# ML estimates for known or invented materials (not calculations)

Crystal, Symmetry, Theory, Electronic contribution to the dielectric constant
Ba2GdB3O6, C2/c, "ML-HSE06, on the structure from r²SCAN+U", 3.6
monoclinic HgBiO₃, P2₁/c, ML-DFT-r2SCAN, 7.4
rhombohedral ZrScF₆, R3̄m, ML-DFT-HSE06, 2.4
rhombohedral Pb₂VSbO₆, R3m, ML-DFT-HSE06, 5.6
tetragonal silver cadmium iodide, I4̄, ML-DFT-HSE06, 4.3
monoclinic ZnScInF₆, P2₁/m, ML-DFT-HSE06, 2.7
In2Te2S, Imm2, ML-DFT-HSE06, 7.3
KAgO, I4/mmm, ML-DFT-HSE06, 3.3